These calculated values have been blurred a little, so none is exact

| crystal | space group | case | functional | remark | result |
|---|---|---|---|---|---|
| wurtzite gallium nitride | - | B–Sc complex ($\mathrm{B_{Ga}}$–$\mathrm{Sc_{Ga}}$) | approximate HSE06 | - | (+/0) charge transition level above the VBM 0.46 eV |
| anatase titanium dioxide | - | F–Mg complex ($\mathrm{F_{O}}$–$\mathrm{Mg_{Ti}}$) | approximate HSE06 | the host may rearrange around F_O–Mg_Ti(+1) | (+/-) charge transition level above the VBM 1.39 eV |
| α-quartz silica | P3$_{2}$21 | C–Hf complex ($\mathrm{C_{O}}$–$\mathrm{Hf_{Si}}$) | approximate HSE06 | C_O–Hf_Si(+4) can rearrange into a lower defect; C_O–Hf_Si(+4) has rearranged away from the named sites; C_O–Hf_Si(+4) may not be converged; C_O–Hf_Si(+3) has rearranged away from the named sites; C_O–Hf_Si(+3) may not be converged; the host may rearrange around C_O–Hf_Si(+3); the host may rearrange around C_O–Hf_Si(+4) | (4+/3+) charge transition level above the VBM 0.39 eV |
| theta-alumina | - | Ga–Ga complex ($\mathrm{Ga_{Al}}$–$\mathrm{Ga_{Al}}$) | approximate HSE06 | some electrons of Ga_Al–Ga_Al(-2) may be the host's own; the host may rearrange around Ga_Al–Ga_Al(-2) | (0/2-) charge transition level above the VBM 6.24 eV |